# Machine-learning estimates for real and hypothetical materials

Task: estimate the ML-r2SCAN+rVV10 result for glassy Si0.57Ti0.43OxNy (N/(N+O) = 0.32) (remark: a learned potential made the glass).
Answer: modulus of elasticity in tension 122 GPa

Q: What does ML-r2SCAN+rVV10 give for glassy S59Sb3Te38 (remark: a learned potential made the glass)?
A: The modulus of elasticity in tension is 15.3 GPa.

Q: What does ML-r2SCAN+rVV10 give for glassy ZrO2-HfO2-Al2O3 (42.8 mol% HfO2 and 7 mol% Al2O3, balance ZrO2) (remark: a learned potential made the glass)?
A: The modulus of elasticity in tension is 144 GPa.

Task: estimate the ML-r2SCAN+rVV10 result for glassy Si0.9Zr0.1OxNy (N/(N+O) = 0.82) (remark: a learned potential made the glass).
Answer: modulus of elasticity in tension 212 GPa